Estimates, from a fitted model

For each compound: ML-estimated static dielectric constant; ML-estimated band gap [eV]; ML-estimated Debye temperature [K]
Nd6Mn3Ni3Sb4O24: 16.5, 2.56, 448
Ca4GdSc3O10 (Cm, No. 8): 18.2, 5.58, 538
Na3CoCl5: 5.7, 3.73, 240
Rb4Ca6PtC2O14: 9.8, 2.79, 342
Y6K2FeF23: 8.5, 4.91, 375
Mg5Nb2O15Ta2: 16.5, 4.27, 528
ErScO3: 23.4, 5.87, 512
BeGaSiO4(OH): 7.0, 6.77, 685